Approximate values: calculated results with some random noise added.

For the charge-state transition level (-1/-2) referenced to the VBM for C on O's site in beta-Ga2O3 (C2/m), the approximate PBE0 value is 4.80 eV.
Approximate HSE06 hybrid DFT charge-state transition level (-2/-3) referenced to the VBM for a Mo vacancy defect paired with a Mo vacancy defect in 2H-molybdenum disulphide (P63/mmc) (remark: v_Mo–v_Mo(-3) may not be converged; v_Mo–v_Mo can rearrange into a lower defect): about 1.05 eV.
Note that the approximate r2SCAN meta-GGA charge-state transition level (-2/-3) referenced to the VBM for Be replacing Ga paired with a Ga vacancy defect in CuAu-I ordered In0.5Ga0.5As (ordered alloy) (remark: Be_Ga–v_Ga can rearrange into a lower defect) is about 0.2 eV.
Property: charge-state transition level (-2/-4) referenced to the VBM; system: Ge replacing Zr paired with Mg replacing Zr in monoclinic zirconium dioxide; approximate PBE0 value: about 5.1 eV.
As for Be replacing Al paired with Ge replacing Al in aluminum nitride, the charge-state transition level (+1/0) referenced to the VBM with approximate PBE0 comes out at 0.2 eV.
Density functional theory with approximate HSE06 hybrid DFT puts the charge-state transition level (0/-1) referenced to the VBM for Be on Ga's site next to Mg on Ga's site in beta-Ga2O3 (C2/m) at 1.5 eV.
Approximate HSE06 hybrid DFT puts the charge-state transition level (-1/-2) referenced to the VBM for O replacing N paired with a N vacancy defect in aluminum nitride at about 5.23 eV.
For a Mg vacancy defect paired with a Mg vacancy defect in magnesium oxide (remark: the host may rearrange around v_Mg–v_Mg(+1); a lower state of v_Mg–v_Mg(+1) may be missing; v_Mg–v_Mg(0) can rearrange into a lower defect; the host may rearrange around v_Mg–v_Mg(0)), the charge-state transition level (+1/0) referenced to the VBM expected from approximate r2SCAN meta-GGA is -0.7 eV.
With the approximate HSE06 hybrid DFT functional, the charge-state transition level (+4/+2) referenced to the VBM for C replacing O paired with Mg replacing Zr in monoclinic zirconium dioxide (P21/c) works out to about 3.01 eV.
Applied to W on Hf's site next to a vacancy of O in monoclinic HfO2 (P21/c) (remark: some electrons of W_Hf–v_O(-3) may be the host's own), approximate r2SCAN meta-GGA gives the charge-state transition level (-2/-3) referenced to the VBM as about 3.77 eV.
Our approximate HSE06 hybrid DFT estimate of the charge-state transition level (+3/+2) referenced to the VBM for Mn replacing Ga paired with a N vacancy defect in gallium nitride is 0.28 eV.
This section concerns Sc replacing Hf paired with F at an interstitial site in monoclinic hafnia (remark: Sc_Hf–F_i(0) can rearrange into a lower defect; the host may rearrange around Sc_Hf–F_i(0); the host may rearrange around Sc_Hf–F_i(-1); Sc_Hf–F_i can rearrange into a lower defect), whose charge-state transition level (0/-1) referenced to the VBM in approximate HSE06 hybrid DFT is 0.90 eV.
In this work, the charge-state transition level (0/-1) referenced to the VBM for N replacing O paired with S replacing O in α-quartz silica (P3221) at the approximate PBE0 level is about 4.19 eV.
